formula	space group	method	result
Cl2Nd2O8Zr3	Pbcn	ML-r2SCAN, quasi-harmonic to first order	r2SCAN-calculated average linear thermal expansivity at T = 300 K 8.6 ppm/°C
La3InP22	P-31m	ML-r2SCAN+rVV10	average linear thermal expansion coefficient at 300 K 9.4 ppm/°C
Cu3Sb	Pm-3m	ML-r2SCAN, quasi-harmonic to first order	r2SCAN-calculated average linear thermal expansivity at T = 300 K 23.0 ppm/°C
Ta10Ga2Mo3N5	Cmmm	ML-r2SCAN, quasi-harmonic to first order	r2SCAN-calculated average linear thermal expansivity at T = 300 K 6.0 ppm/°C
Al5Ir6Mg	Immm	ML-DFT-r2SCAN	average linear thermal expansion coefficient at 300 K 7.4 ppm/°C
Al16Ti6Zr7	Amm2	ML-r2SCAN, quasi-harmonic to first order	r2SCAN-calculated average linear thermal expansivity at T = 300 K 8.7 ppm/°C
In2O4Sr	Pnma	ML-DFT-r2SCAN	average linear thermal expansion coefficient at 300 K 9.3 ppm/°C
BaCaNd2O5	Pnma	ML-r2SCAN, quasi-harmonic to first order	r2SCAN-calculated average linear thermal expansivity at T = 300 K 11.9 ppm/°C
As2LaNiPd	P-62m	ML-r2SCAN, quasi-harmonic to first order	r2SCAN-calculated average linear thermal expansivity at T = 300 K 14.2 ppm/°C
ZnNiPb2	P222	ML-r2SCAN, quasi-harmonic to first order	r2SCAN-calculated average linear thermal expansivity at T = 300 K 18.1 ppm/°C
B2GaTi	Pnma	ML-DFT-r2SCAN	average linear thermal expansion coefficient at 300 K 8.5 ppm/°C
Mg3Zn2BPN6	R-3c	ML-DFT-r2SCAN	average linear thermal expansion coefficient at 300 K 5.5 ppm/°C
Ru7V	P-6m2	ML-DFT-r2SCAN	average linear thermal expansion coefficient at 300 K 6.8 ppm/°C
AgBiGdO6V	P-1	ML-r2SCAN, quasi-harmonic to first order	r2SCAN-calculated average linear thermal expansivity at T = 300 K 8.6 ppm/°C
Ni3Pd	Pm-3m	ML-DFT-r2SCAN	average linear thermal expansion coefficient at 300 K 12.5 ppm/°C
AlInMgSe4	C2221	ML-r2SCAN, quasi-harmonic to first order	r2SCAN-calculated average linear thermal expansivity at T = 300 K 7.2 ppm/°C
FeMnTa	Pnma	ML-DFT-r2SCAN	average linear thermal expansion coefficient at 300 K 7.6 ppm/°C
MgPNS2	I41cd	ML-DFT-r2SCAN	average linear thermal expansion coefficient at 300 K 10.5 ppm/°C
AsMoSc	P-62m	ML-r2SCAN, quasi-harmonic to first order	r2SCAN-calculated average linear thermal expansivity at T = 300 K 8.8 ppm/°C
Y2RhN2	P-3m1	ML-r2SCAN, quasi-harmonic to first order	r2SCAN-calculated average linear thermal expansivity at T = 300 K 8.5 ppm/°C
GeO10Sc2Ta2	Pbca	ML-DFT-r2SCAN	average linear thermal expansion coefficient at 300 K 4.3 ppm/°C
FeMgO12P3Ti	R3c	ML-r2SCAN, quasi-harmonic to first order	r2SCAN-calculated average linear thermal expansivity at T = 300 K 3.6 ppm/°C
Na4NiO3	C2/m	ML-r2SCAN, quasi-harmonic to first order	r2SCAN-calculated average linear thermal expansivity at T = 300 K 23.7 ppm/°C
Al5P3Te3	Cc	ML-DFT-r2SCAN	average linear thermal expansion coefficient at 300 K 6.0 ppm/°C